Surrogate-model predictions

We ran ML-r2SCAN+rVV10 on Mg2NF(001) (I41/amd)/NaI(100) (Fm-3m) and found that its interface separation energy is 0.34 J m-2.
We ran ML-r2SCAN+rVV10 on Ti3AlC(100) (Pm-3m)/GaAs(100) (F-43m) (remark: this method failed a lab check: work of separation) and found that its interface separation energy is 3.01 J m-2.
We ran ML-r2SCAN+rVV10 on SiTe2(10-10) (P-3m1)/Nb2B3(010) (Cmcm) and found that its interface separation energy is 2.86 J m-2.
We ran ML-r2SCAN+rVV10 on the interface between Cu(111) and Ni2B(112) (remark: this method has passed no lab check, and failed one on pairs that react) and found that its work of interfacial separation per unit area is 3.56 J m-2.
We ran ML-r2SCAN+rVV10 on TiGe2(001) (Fddd)/SrS(100) (Fm-3m) (remark: this method failed a lab check: work of separation) and found that its interface separation energy is 0.78 J m-2.
We ran ML-r2SCAN+rVV10 on P-3m1 Ta2C(0001) on Im-3m K(100) and found that its interface separation energy is 0.98 J m-2.
We ran ML-r2SCAN+rVV10 on the interface between Sr(001) and Ti5Si3(10−10) (remark: this method has passed no lab check, and failed one on pairs that react) and found that its work of interfacial separation per unit area is 1.74 J m-2.
We ran ML-r2SCAN+rVV10 on ScS(100) (Fm-3m)/ThNi2(10-11) (P6/mmm) and found that its interface separation energy is 1.44 J m-2.
When Al(110) (Fm-3m)/TaO2(110) (P42/mnm) is calculated with ML-r2SCAN+rVV10, the interface separation energy is 1.58 J m-2.
We ran ML-r2SCAN+rVV10 on Cr3C(011) (Pnma)/YPt2(110) (Fd-3m) and found that its interface separation energy is 4.16 J m-2.
When Ni3C(10-14) (R-3c)/CaSnO3(10-14) (R-3) is calculated with ML-r2SCAN+rVV10 (remark: this method failed a lab check: work of separation), the interface separation energy is 1.89 J m-2.
We ran ML-r2SCAN+rVV10 on Pnna BiTaO4(010) on P63/mmc WS2(0001) and found that its interface separation energy is 0.27 J m-2.